# Machine-learning estimates for possibly hypothetical materials (not first-principles results)

ML-r2SCAN gives Co₄₆Ta₃₅B₁₉ amorphous alloy (remark: a learned potential made the glass) a density of 12.67 g/cm³.
ML-r2SCAN predicts that Fe₆₀Al₁₇V₈Sn₁₅ amorphous alloy (remark: a learned potential made the glass) has a density of 6.88 g/cm³.
ML-r²SCAN+rVV10 predicts that a-Sb₃₆Mo₅Se₄₆Te₁₃ (remark: a learned potential made the glass) has a density of 5.35 g/cm³.
ML-r²SCAN+rVV10 predicts that amorphous 34.8La₂O₃-40.6ZrO₂-10.1Al₂O₃-14.5SiO₂ (mol%) (remark: a learned potential made the glass) has a density of 5.39 g/cm³.
ML-r²SCAN+rVV10 gives amorphous 38Al₂O₃-36Ga₂O₃-26In₂O₃ (mol%) (remark: a learned potential made the glass) a density of 4.95 g/cm³.
ML-r²SCAN+rVV10 gives amorphous 48.4Al₂O₃-41.3WO₃-10.3La₂O₃ (mol%) (remark: a learned potential made the glass) a density of 4.88 g/cm³.
ML-r²SCAN+rVV10 gives amorphous Mo60Si36Mg4 oxide (remark: a learned potential made the glass) a density of 3.78 g/cm³.
ML-r²SCAN+rVV10 gives amorphous Fe45Au32Y23 oxide (remark: a learned potential made the glass) a density of 6.98 g/cm³.